Machine-learning estimates, not calculations

With surrogate r2SCAN+rVV10, we obtain for I4/mcm CoSn2(100) on P63/mmc MoTe2(0001) (remark: this method failed a lab check: work of separation) a work of separation W_sep of 0.49 J m⁻².